Calculated results with some random noise added

At the approximate HSE06 level, phosphorus at a silicon site paired with sulfur on the silicon site in diamond cubic Si (space group Fd-3m) shows an energy gain upon P_Si(+1) + S_Si(0) → P_Si–S_Si(+1) of 1.19 eV.
At the approximate HSE06 level, Ga on the Si site paired with a Si vacancy in charge state -2 in 3C-SiC (unpaired electrons: 3) (remark: The lowest form has the vacancy as far from the guest as the definition allows, so they may repel, and be kept together only by the definition; If the spin changes on the way, to 1 unpaired electrons, the barrier in r2SCAN could be as low as 3.69 eV; If the spin changes on the way, to 1 unpaired electrons, the barrier in HSE06 could be as low as 3.60 eV) shows a long-range migration barrier (in all three dimensions) of 3.66 eV.
At the approximate HSE06 level, the Cl-on-O substitution and C occupying one Al site on neighbouring sites in α-Al2O3 (remark: C_Al–Cl_O(-2) can rearrange into a lower defect; C_Al–Cl_O(-2) has rearranged away from the named sites; C_Al–Cl_O(-3) has rearranged away from the named sites; C_Al–Cl_O can rearrange into a lower defect) shows a transition level above valence band (-2/-3) of 6.62 eV.
According to approximate HSE06, the Be_B substitutional defect with substitutional C on the B site as its nearest neighbour in h-BN (space group P63/mmc) has a binding energy of the neutral pair of 4.59 eV.
According to approximate HSE06, a gallium atom occupying an arsenic site next to zinc replacing a gallium atom in zinc-blende GaAs has a fixed-charge binding energy for Ga_As(+1) + Zn_Ga(-1) + h⁺ → Ga_As–Zn_Ga(+1) of 0.77 eV.
At the approximate HSE06 level, a B_Si substitution next to an extra, interstitial hydrogen atom in SiGe, ordered as zinc blende (the real alloy is random) (remark: B_Si–H_i(0) can rearrange into a lower defect; B_Si(-1) can rearrange into a lower defect) shows a binding energy evaluated at the valence band's top of 0.92 eV.
According to approximate HSE06, a complex of F on the O site and La at a Hf site in monoclinic HfO2 has a binding energy at E_F = the conduction band's bottom of 0.4 eV.
According to approximate HSE06, a nearest-neighbor pair of zinc at a gallium site and substitutional beryllium on the gallium sublattice in β-Ga2O3 has a charge-conserving binding energy for Be_Ga(0) + Zn_Ga(-1) → Be_Ga–Zn_Ga(-1) of 0.4 eV.
According to approximate HSE06, the Ca_Zr-Si_Zr pair in monoclinic ZrO2 (space group P21/c) (remark: the host may rearrange around Ca_Zr–Si_Zr(0)) has a position of the 0/-2 level above the VBM of 0.84 eV.
At the approximate HSE06 level, F on O's site next to Si on Ge's site in quartz-type GeO2 shows a binding energy for all-neutral constituents of 0.18 eV.
According to approximate HSE06, one Ti atom in place of a host Hf atom with N substituting for O as its nearest neighbour in Hf0.5Zr0.5O2 in hafnia's polar orthorhombic form, with Hf and Zr in alternate (001) planes (remark: the host may rearrange around N_O–Ti_Hf(+5); the host may rearrange around N_O(+5); N_O(+5) may not be converged) has a stabilization energy of the pair in N_O(+5) + Ti_Hf(0) → N_O–Ti_Hf(+5) of 1.82 eV.
According to approximate HSE06, N occupying one O site and one Y atom in place of a host La atom side by side in A-La2O3 has a binding energy (positive if they attract) (N_O(-1) + Y_La(0) → N_O–Y_La(-1)) of 0.16 eV.
At the approximate r²SCAN level, interstitial vanadium diffusion in IGZO (space group P2/m) (ordered crystalline, +4 charge state, unpaired electrons: 1) (remark: In r2SCAN a form with the displaced host atom further from the guest, or the host further rearranged, lies up to 0.4 eV below the lowest compact form) shows a barrier to migration in the [0 1 0] direction of 0.91 eV.
According to approximate HSE06, the first-neighbour pair formed by the V_Mg defect and one Li atom in place of a host Mg atom in MgO (space group Fm-3m) has a transition level above valence band (-1/-2) of 0.97 eV.
At the approximate HSE06 level, a complex of the Al monovacancy and Be at a site normally held by Al at nearest-neighbour separation in wurtzite AlN (space group P63mc) (remark: Be_Al–v_Al(+2) can rearrange into a lower defect; the host may rearrange around Be_Al–v_Al(+2); Be_Al–v_Al(+1) can rearrange into a lower defect; the host may rearrange around Be_Al–v_Al(+1); Be_Al–v_Al can rearrange into a lower defect) shows a position of the +2/+1 level above the VBM of 1.26 eV.
According to approximate r2SCAN, the Si_C-V_C pair in charge state -2 in C (space group Fd-3m) (diamond-cubic) has a hopping barrier for long-range diffusion (in all three dimensions) of 7.57 eV.